Estimates for ideal, clean interfaces

formula  method  remark  W_sep [J/m^2]
film of cubic TiIr3(111) on CsCl-type LiTl(110)  ML-predicted r2SCAN+rVV10  -  2.9
film of rhombohedral CsICl2(01-12) on ilmenite-type CaSnO3(01-12)  ML-predicted r2SCAN+rVV10  -  0.4
film of monoclinic Nb2Se(100) on rhombohedral YOF(0001)  ML-predicted r2SCAN+rVV10  this method failed a lab check: work of separation  0.5
film of β-W(110) on hexagonal WC(10-10)  ML-predicted r2SCAN+rVV10  -  5.6
film of cubic LuRh2(100) on monoclinic CuAl(001)  ML-predicted r2SCAN+rVV10  -  3.7
film of hexagonal Co(0001) on hexagonal CdS(0001)A  ML-predicted r2SCAN+rVV10  this method failed a lab check: work of separation  1.7
film of Heusler Co2MnGe(110) on orthorhombic SrNbO3(100)  ML-predicted r2SCAN+rVV10  -  2.7
Cmce KO(010) on Pnma CaSc2O4(001)  ML-predicted r2SCAN+rVV10  -  0.8
Fm-3m Ir(100) on I41md TaAs(103)  ML-predicted r2SCAN+rVV10  -  3.8
film of orthorhombic VB(010) on spinel MgSc2S4(100)  ML-predicted r2SCAN+rVV10  this method failed a lab check: work of separation  1.8
film of hexagonal Ru7B3(10-10) on orthorhombic GeF2(101)  ML-predicted r2SCAN+rVV10  this method failed a lab check: work of separation  1.4
film of CsCl-type TmTl(111) on hexagonal Hf3Al3C5(0001)  ML-predicted r2SCAN+rVV10  -  2.5
film of L12 ScRh3(110) on cubic AlP(110)  ML-predicted r2SCAN+rVV10  this method failed a lab check: work of separation  3.4
P63/mmc Ru(10-10) on I4/mmm In(110)  ML-predicted r2SCAN+rVV10  -  3.1
film of CsCl-type TbZn(110) on C15 PrMg2(110)  ML-predicted r2SCAN+rVV10  -  2.3
film of cubic GaAs(111)A on trigonal ZrSe2(0001)  ML-predicted r2SCAN+rVV10  -  0.5
Pm-3m YZn(110) on Cmc21 Si2N2O(100)  ML-predicted r2SCAN+rVV10  this method failed a lab check: work of separation  3.3
film of tetragonal NbP(103) on orthorhombic Ca2Ge(001)  ML-predicted r2SCAN+rVV10  this method failed a lab check: work of separation  1.9
R-3m MgAl2Se4(0001) on P63/mmc InGaO3(0001)  ML-predicted r2SCAN+rVV10  -  0.3
P63/mmc Nb2AlC(0001) on P6422 TaSi2(10-10)  ML-predicted r2SCAN+rVV10  -  4.3
film of cubic LaPb3(100) on hexagonal Nb3Te4(10-10)  ML-predicted r2SCAN+rVV10  -  1.2
film of hexagonal SrPd5(11-21) on rhombohedral Al2O3(01-12)  ML-predicted r2SCAN+rVV10  this method failed a lab check: work of separation  1.6
film of cubic TiIr3(110) on hexagonal LaCu2(10-10)  ML-predicted r2SCAN+rVV10  -  4.3
film of orthorhombic Pb2OClF(111) on rhombohedral Sr2NI(11-20)  ML-predicted r2SCAN+rVV10  -  1